Estimates, from a fitted model

Table. ML-estimated energy gap [eV].
Bi4Ge2.47Si0.53O12 3.99
HoMn0.95Ni0.05O3 (Pnma) 1.38
Cs2AgBi0.27P0.73Br6 2.19
MnPdPt2O6 1.17
Al0.74Ga0.26As0.533Sb0.467 1.47
Ir2Sn3Se2.7O0.3 0.52
Ca3Sc2SO9 5.07
Tl2B11Mo2O25 3.33
Rb0.24K1.76Cd2Te3 (P21/c) 2.05
ZnSi2 0.86
Mn0.9Mg0.1Cl2O6 (P21) 3.39
Er2HgSe4 (I-4) 1.44
ErS2H 3.09
Al0.995Se0.995Ge0.0096Sn0.0004 2.36
Mg0.12Ga1.88O3 5.09
TiCo0.89Ni0.11O3 2.24
TlZn2Cr3O7 2.31
Gd2TiMgO6 4.06
Cu3Bi2TeO9 1.83
Ca10Si16(Bi2O17)3 4.24
ZnInSbTe 0.99
K3CeNb2Se11 1.38
CsScS2 3.18
S0.1Te0.9 0.54